{"compound": "BaBON", "space_group": "No. 14", "method": "ML-r²SCAN", "ion-clamped dielectric constant": 3.7}
{"compound": "Cs2TeO3", "space_group": "P-3m1", "method": "ML-r²SCAN", "hole effective mass [m₀]": 4}